Estimates from a network trained on simulations for materials that may not exist

## ordered PaI1.5Br1.5O in C2/m
ML-r2SCAN and r2SCAN+rVV10 results
maximum polar LO phonon wavenumber: 634 cm-1

## Ca4Bi2Se in I-42d
ML-r2SCAN+rVV10 and r2SCAN results
maximum polar LO phonon wavenumber: 217 cm-1

## CaIn2HfO6 in P2_1/c
ML-r2SCAN results
maximum polar LO phonon wavenumber: 686 cm-1

## CrV(PO4)2 in P1
ML-r2SCAN+U and HSE06 results
maximum polar LO phonon wavenumber: 1266 cm-1

## MnHf(SO4)3 in R3c
ML-r2SCAN+U and HSE06 results
maximum polar LO phonon wavenumber: 1337 cm-1

## CdGe2I6 in P2_1/c
ML-r2SCAN+U and HSE06 results
maximum polar LO phonon wavenumber: 176 cm-1

## LaB3O6 in P4/mbm
ML-r2SCAN results
maximum polar LO phonon wavenumber: 1492 cm-1

## GaI2 in R-3m
ML-r2SCAN+U+rVV10 and HSE06 results
maximum polar LO phonon wavenumber: 215 cm-1

## CaAl7TlSb4Te6Se in P2_1/c
ML-r2SCAN+rVV10 and r2SCAN results
maximum polar LO phonon wavenumber: 385 cm-1

## TeV3O8 in P1
ML-PBEsol+U results
maximum polar LO phonon wavenumber: 891 cm-1

## W3Se2S4 in P-3m1
ML-r2SCAN results
maximum polar LO phonon wavenumber: 436 cm-1

## SrPt(BO3)2 in R-3
ML-r2SCAN results
maximum polar LO phonon wavenumber: 1356 cm-1

## Be3ZnCd2Se6 in I-42d
ML-r2SCAN results
maximum polar LO phonon wavenumber: 522 cm-1

## Cu2LuAlTe4 in C2/m
ML-r2SCAN+rVV10 and r2SCAN results
maximum polar LO phonon wavenumber: 304 cm-1

## SrHfTeS6 in P-31c
ML-r2SCAN results
maximum polar LO phonon wavenumber: 364 cm-1

## CaBi4Se7 in Cm
ML-r2SCAN+rVV10 and r2SCAN results
maximum polar LO phonon wavenumber: 234 cm-1

## Hf3Ca2O9 in C2/c
ML-r2SCAN+U and HSE06 results
maximum polar LO phonon wavenumber: 867 cm-1

## BaNa7Sr9Te7F15 in P4/nmm
ML-r2SCAN results
maximum polar LO phonon wavenumber: 390 cm-1

## AgSbZrS4 in Imma
ML-r2SCAN results
maximum polar LO phonon wavenumber: 331 cm-1

## Co2Nd4O9 in C2/m
ML-r2SCAN results
maximum polar LO phonon wavenumber: 711 cm-1

## Mg3Sc2Ga2WN8 in P1
ML-r2SCAN results
maximum polar LO phonon wavenumber: 851 cm-1

## Mg4Be2Zn3S9 in Fdd2
ML-r2SCAN results
maximum polar LO phonon wavenumber: 557 cm-1

## Sr2Si in Pnma
ML-r2SCAN results
maximum polar LO phonon wavenumber: 248 cm-1

## ordered Cd0.5Mg0.5O in P3m1
ML-r2SCAN results
maximum polar LO phonon wavenumber: 619 cm-1